Machine-learning estimates, not calculations

ML-predicted r²SCAN+rVV10 run on orthorhombic KAuO2 (011) on an orthorhombic V2MoO8 (010) substrate finished: work per unit area to separate the interface into two free surfaces = 0.98 J/m²
ML-predicted r²SCAN+rVV10 run on hexagonal Hf (10-10) on a cubic Ca (100) substrate finished: work per unit area to separate the interface into two free surfaces = 1.74 J/m²